# Neural-network predictions (not calculations)

ML-r2SCAN and r2SCAN+rVV10 gives InIBr<sub>2</sub> (P-1) a clamped-ion dielectric permittivity ε(∞) of 4.23. ML-r²SCAN predicts that amorphous SiO2/HfO2 with an oxide layer of 75% V and 25% Sc (remark: a learned potential made the glass; this method failed a lab check; the HfO2 is largely crystalline) has a threshold voltage shift of -0.181 V. ML-r2SCAN+rVV10 with HSE06 band edges gives Si replacing As (SiAs) in magnesium cadmium tin arsenide (MgCdSn<sub>2</sub>As<sub>4</sub>) (I-4) (in the growth environment that most promotes this defect) (remark: further charges may be stable) a formation energy with the Fermi level at midgap of 1.74 eV. ML-r2SCAN with HSE06 band edges predicts that a V<sub>5</sub>Si<sub>3</sub>/AlN(10-10) stack (remark: this method failed a lab check) has a Schottky barrier to the conduction band of 2.53 eV. ML-r2SCAN+rVV10 with HSE06 band edges predicts that the As(01-12)–ML PtSe<sub>2</sub> interface (remark: this method failed a lab check) has a Schottky barrier to the conduction band of 0.56 eV. ML-PBEsol gives Hf(SeO4)2 (Cm) a ΔH<sub>f</sub> of -1.36 eV atom⁻¹. ML-r2SCAN+rVV10 with HSE06 band edges predicts that tetragonal TiAl<sub>3</sub>(101) on rhombohedral RbLuSe<sub>2</sub>(0001), lattice match 2 (remark: this method failed a lab check) has a Schottky barrier to the conduction band of 2.70 eV. an ML model of the study of adsorption in HSE06+D4 (starting from r2SCAN+rVV10's structures) gives the (10-10) surface of Mg6NiBi2 (P-62m) an E<sub>ads</sub> of H<sub>2</sub>O (HSE06+D4) of -0.78 eV. ML-r²SCAN gives the (0001) surface of CaBi2Se4 (R-3m) a VBM depth below vacuum of 6.24 eV. ML-r²SCAN gives InVC2 (Pnma) a bulk modulus of 175 GPa. ML-r2SCAN+rVV10 gives the orthorhombic PtSi(100)/cubic Al(111) interface (remark: this method failed a lab check) an interface separation energy of 2.63 J/m2. ML-r²SCAN gives Ca2SbN3 (Cmce) a m<sub>e</sub>* of 0.34 m_0.